Estimated by a model fitted to DFT

Within ML-predicted r2SCAN+rVV10, the NbB2(0001)/Pt2Si(100) interface is found to have a W_sep of 4.7 J/m².